Estimated by a model fitted to DFT

R-3m MgCN2(01-12) on Fd-3m C(111)
functional: estimated r²SCAN+rVV10
ideal work of separation: 1.99 J/m2

orthorhombic Pd2B(010) covered by orthorhombic YGe(001)
functional: estimated r²SCAN+rVV10
ideal work of separation: 2.5 J/m2

P63/mcm Ti5Si3(10-10) on P-6m2 WC(10-10)
functional: estimated r²SCAN+rVV10
ideal work of separation: 5.14 J/m2

ruthenium aluminide (110) in contact with corundum-structured alumina(11−20)
functional: estimated r²SCAN+rVV10
remark: this method failed a lab check: a work of adhesion's change between two substrates
ideal work of separation: 1.76 J/m2

tetragonal xenon difluoride (101) covered by α-Ti3SiC2(0001)
functional: estimated r²SCAN+rVV10
remark: this method failed a lab check: work of separation
ideal work of separation: 6.48 J/m2

cubic CoGa(111) covered by orthorhombic ditungsten carbide (010)
functional: estimated r²SCAN+rVV10
ideal work of separation: 5.31 J/m2

P4/mmm CuAu(101) on R-3c Ti2O3(11-20)
functional: estimated r²SCAN+rVV10
ideal work of separation: 1.87 J/m2

silica(001) (P41212) covered by rock-salt indium monotelluride (100)
functional: estimated r²SCAN+rVV10
remark: this method failed a lab check: work of separation
ideal work of separation: 0.95 J/m2

cubic strontium titanate (110) covered by hexagonal manganese arsenide (10-10)
functional: estimated r²SCAN+rVV10
remark: this method failed a lab check: work of separation
ideal work of separation: 1.22 J/m2

rhombohedral alumina(0001) covered by cubic BaMoO3(111)
functional: estimated r²SCAN+rVV10
remark: this method failed a lab check: work of separation
ideal work of separation: 2.68 J/m2

trigonal erbium oxyselenide (0001) covered by orthorhombic YCuS2(001)
functional: estimated r²SCAN+rVV10
ideal work of separation: 0.57 J/m2

P4/mmm MnPt(110) on Fd-3m ZrMo2(110)
functional: estimated r²SCAN+rVV10
ideal work of separation: 4.19 J/m2

cubic silicon(110) covered by L12 VIr3(100)
functional: estimated r²SCAN+rVV10
remark: this method failed a lab check: work of separation
ideal work of separation: 4.89 J/m2

P21 Te2O5(100) on P63/mmc Zr2N2S(0001)
functional: estimated r²SCAN+rVV10
ideal work of separation: 1.27 J/m2

P63/mmc Ti2AlC(0001) on P21/m TaSe3(10-1)
functional: estimated r²SCAN+rVV10
ideal work of separation: 2.71 J/m2

pyrite-type palladium diarsenide (110) covered by hexagonal tantalum diboride (10-11)
functional: estimated r²SCAN+rVV10
ideal work of separation: 1.87 J/m2

hexagonal nickel nitride (0001) covered by hexagonal manganese antimonide (10-11)
functional: estimated r²SCAN+rVV10
ideal work of separation: 3.01 J/m2

pyrochlore calcium pyroniobate (110) covered by cubic lithium chloride (100)
functional: estimated r²SCAN+rVV10
ideal work of separation: 0.57 J/m2

D88 pentatitanium trisilicide (10-10) covered by γ′-Cu3Al(100)
functional: estimated r²SCAN+rVV10
ideal work of separation: 3.44 J/m2

cubic iridium(100) covered by cubic Laves phase ScNi2(110)
functional: estimated r²SCAN+rVV10
ideal work of separation: 5.32 J/m2

lead(111) in contact with TiSi-terminated pentatitanium trisilicide (0001)
functional: estimated r²SCAN+rVV10
remark: this method has passed no lab check, and failed one on pairs that react
ideal work of separation: 1.43 J/m2

hexagonal niobium nitride (10-12) covered by cubic cobalt aluminide (110)
functional: estimated r²SCAN+rVV10
ideal work of separation: 3.69 J/m2

Fd-3m HfW2(111) on Im-3m W(111)
functional: estimated r²SCAN+rVV10
ideal work of separation: 5.81 J/m2

I4/mmm MoSi2(110) on P63/mcm Ta5N6(0001)
functional: estimated r²SCAN+rVV10
ideal work of separation: 2.76 J/m2

trigonal platinum disulfide (0001) covered by cubic Sc3InN(110)
functional: estimated r²SCAN+rVV10
remark: this method failed a lab check: work of separation
ideal work of separation: 2.16 J/m2

rock-salt terbium nitride (100) covered by rhombohedral RbHoS2(0001)
functional: estimated r²SCAN+rVV10
ideal work of separation: 0.37 J/m2

hexagonal molybdenum monocarbide (11-20) covered by orthorhombic TaNi3(001)
functional: estimated r²SCAN+rVV10
ideal work of separation: 4.47 J/m2

wurtz-stannite Cu2CdSiS4(010) covered by gallium selenide (0001) (P63/mmc)
functional: estimated r²SCAN+rVV10
ideal work of separation: 0.28 J/m2

cubic YZn(110) covered by CsCl-type HoHg(110)
functional: estimated r²SCAN+rVV10
ideal work of separation: 2.42 J/m2

P6/mmm YbSi2(10-11) on I-42d CuGaSe2(110)
functional: estimated r²SCAN+rVV10
remark: this method failed a lab check: work of separation
ideal work of separation: 1.21 J/m2

hexagonal ruthenium(0001) covered by face-centered cubic silver(110)
functional: estimated r²SCAN+rVV10
ideal work of separation: 2.77 J/m2

hafnium(0001) in contact with B-terminated magnesium diboride (10−14)
functional: estimated r²SCAN+rVV10
remark: this method has passed no lab check, and failed one on pairs that react
ideal work of separation: 3.52 J/m2